Neural-network predictions for known or invented materials (not first-principles results)

Within ML-r²SCAN+rVV10 with HSE06 band edges, an In(101) (I4/mmm)/SiC<sub>2</sub>N<sub>4</sub>(111) (Pn-3m) Schottky contact (remark: this method failed a lab check) is found to have an n-SBH of 2.87 eV. a Ca(110) (Fm-3m)/La<sub>2</sub>O<sub>2</sub>S(0001) (P-3m1) Schottky contact, coincidence cell 3 was studied in ML-r²SCAN+rVV10 with HSE06 band edges (remark: this method failed a lab check), where its n-SBH equals 0.39 eV. a NbN(100) (Fm-3m)/InGaP<sub>2</sub>(100) (P-4m2) [zincblende (110)] Schottky contact was studied in ML-r²SCAN+rVV10 with HSE06 band edges (remark: this method failed a lab check), where its n-SBH equals 1.04 eV. P-421c Pd4Se(100) on F-43m ZnSe(110) was studied in ML-r²SCAN+rVV10 with HSE06 band edges (remark: this method failed a lab check), where its n-SBH equals 1.06 eV. Within ML-r²SCAN+rVV10 with HSE06 band edges, a VRh<sub>3</sub>(110) (Pm-3m)/AlAs(110) (F-43m) Schottky contact (remark: this method failed a lab check) is found to have an n-SBH of 1.02 eV. P63/mmc Be(0001) on Cm InGa3N4(010) [wurtzite (11-20)] was studied in ML-r²SCAN+rVV10 with HSE06 band edges (remark: this method failed a lab check), where its n-SBH equals 0.12 eV. Within ML-r²SCAN+rVV10 with HSE06 band edges, P63/mmc Zr2InN(0001) on R-3m GeSb2Te4(0001) (remark: this method failed a lab check) is found to have an n-SBH of -0.10 eV. a Cd(0001) (P6<sub>3</sub>/mmc)/Na<sub>3</sub>OCl(100) (Pm-3m) Schottky contact, coincidence cell 3 was studied in ML-r²SCAN+rVV10 with HSE06 band edges (remark: this method failed a lab check), where its n-SBH equals 0.80 eV. Within ML-r²SCAN+rVV10 with HSE06 band edges, a TiTc(100) (Pm-3m)/La<sub>2</sub>Zr<sub>2</sub>O<sub>7</sub>(110) (Fd-3m) Schottky contact (remark: this method failed a lab check) is found to have an n-SBH of 1.59 eV. P42/mnm TaO2(110) on Pnma BaCu2S2(001) was studied in ML-r²SCAN+rVV10 with HSE06 band edges (remark: this method failed a lab check), where its n-SBH equals 1.03 eV. Within ML-r²SCAN+rVV10 with HSE06 band edges, a Nb<sub>3</sub>Se<sub>4</sub>(10-10) (P6<sub>3</sub>/m)/Y<sub>2</sub>SiO<sub>5</sub>(11-1) (C2/c) Schottky contact (remark: this method failed a lab check) is found to have an n-SBH of 2.21 eV. Within ML-r²SCAN+rVV10 with HSE06 band edges, a NbAs<sub>2</sub>(001) (C2/m)/FeSi(100) (P2<sub>1</sub>3) Schottky contact (remark: this method failed a lab check) is found to have an n-SBH of 0.76 eV. Within ML-r²SCAN+rVV10 with HSE06 band edges, Pm-3m PrCd(110) on P-3m1 La2O2S(0001) (remark: this method failed a lab check; 4f levels left out) is found to have an n-SBH of 0.69 eV. P63/mmc Sm(0001) on F-43m LiZnN(110) was studied in ML-r²SCAN+rVV10 with HSE06 band edges (remark: this method failed a lab check; 4f levels left out), where its n-SBH equals 0.25 eV. Pmmn RuB2(110) on Ia-3 La2O3(110) was studied in ML-r²SCAN+rVV10 with HSE06 band edges (remark: this method failed a lab check), where its n-SBH equals 2.01 eV. Within ML-r²SCAN+rVV10 with HSE06 band edges, a HfB<sub>2</sub>(10-11) (P6/mmm)/PbS(111) (Fm-3m) Schottky contact (remark: this method failed a lab check) is found to have an n-SBH of -0.15 eV. Within ML-r²SCAN+rVV10 with HSE06 band edges, a Bi<sub>4</sub>Se<sub>3</sub>(0001) (R-3m)/Gd<sub>2</sub>O<sub>3</sub>(110) (Ia-3) Schottky contact (remark: this method failed a lab check; 4f levels left out) is found to have an n-SBH of 3.14 eV. Within ML-r²SCAN+rVV10 with HSE06 band edges, a TiN(100) (Fm-3m)/Rb<sub>2</sub>SnCl<sub>6</sub>(100) (Fm-3m) Schottky contact (remark: this method failed a lab check) is found to have an n-SBH of 0.41 eV. Within ML-r²SCAN+rVV10 with HSE06 band edges, a Ti<sub>8</sub>C<sub>5</sub>(01-12) (R-3m)/ZrO<sub>2</sub>(001) (P4<sub>2</sub>/nmc) Schottky contact (remark: this method failed a lab check) is found to have an n-SBH of 1.14 eV. a Ti<sub>6</sub>O(10-10) (P-31c)/AlPO<sub>4</sub>(0001) (P3<sub>1</sub>21) Schottky contact was studied in ML-r²SCAN+rVV10 with HSE06 band edges (remark: this method failed a lab check), where its n-SBH equals 2.17 eV. Fd-3m ZrMo2(111) on R-3m B(10-11) was studied in ML-r²SCAN+rVV10 with HSE06 band edges (remark: this method failed a lab check), where its n-SBH equals 1.19 eV. P-31c Ti6O(10-11) on P63mc CdSe(11-20) was studied in ML-r²SCAN+rVV10 with HSE06 band edges (remark: this method failed a lab check), where its n-SBH equals -0.30 eV. a Mn<sub>3</sub>Ga(001) (I4/mmm)/HfO<sub>2</sub>(100) (P4<sub>2</sub>/nmc) Schottky contact, coincidence cell 4 was studied in ML-r²SCAN+rVV10 with HSE06 band edges (remark: this method failed a lab check), where its n-SBH equals 1.88 eV. Within ML-r²SCAN+rVV10 with HSE06 band edges, a Sb(0001) (R-3m)/NbO<sub>2</sub>(100) (I4<sub>1</sub>/a) Schottky contact (remark: this method failed a lab check) is found to have an n-SBH of 0.47 eV. Within ML-r²SCAN+rVV10 with HSE06 band edges, a Ru<sub>5</sub>Si<sub>3</sub>(010) (Pbam)/K<sub>3</sub>Sb(0001) (P6<sub>3</sub>/mmc) Schottky contact (remark: this method failed a lab check) is found to have an n-SBH of -0.20 eV. a Nb(111) (Im-3m)/Y<sub>2</sub>Si<sub>2</sub>O<sub>7</sub>(110) (C2/m) Schottky contact was studied in ML-r²SCAN+rVV10 with HSE06 band edges (remark: this method failed a lab check), where its n-SBH equals 1.68 eV. Within ML-r²SCAN+rVV10 with HSE06 band edges, P-62m Pd2Ge(10-10) on Fm-3m CaS(100), fit 2 (remark: this method failed a lab check) is found to have an n-SBH of 1.24 eV. Within ML-r²SCAN+rVV10 with HSE06 band edges, a NiAl(110) (Pm-3m)/CuBr(110) (F-43m) Schottky contact (remark: this method failed a lab check) is found to have an n-SBH of 1.24 eV. Within ML-r²SCAN+rVV10 with HSE06 band edges, P63/mcm Nb5N6(0001) on P63mc CdS(0001)A (remark: this method failed a lab check) is found to have an n-SBH of -0.15 eV. a Ta(110) (Im-3m)/PbSe(100) (Fm-3m) Schottky contact was studied in ML-r²SCAN+rVV10 with HSE06 band edges (remark: this method failed a lab check), where its n-SBH equals -0.03 eV. Within ML-r²SCAN+rVV10 with HSE06 band edges, a SrNb<sub>4</sub>O<sub>6</sub>(001) (P4/mmm)/InSe(0001) (P6<sub>3</sub>/mmc) Schottky contact (remark: this method failed a lab check) is found to have an n-SBH of -0.28 eV. a Bi<sub>4</sub>Se<sub>3</sub>(0001) (R-3m)/InP(100) (F-43m) Schottky contact was studied in ML-r²SCAN+rVV10 with HSE06 band edges (remark: this method failed a lab check), where its n-SBH equals 0.79 eV.